At the ML-DFT (r2SCAN) level, monoclinic Ga₁₁IrSr (space group C2/m) shows an interband ε2 (0.75 eV) of 88.
According to ML-DFT (r2SCAN), orthorhombic SnCo₂Zn₁₂Mg₃ (space group Fmmm) has an interband ε2 (0.75 eV) of 79.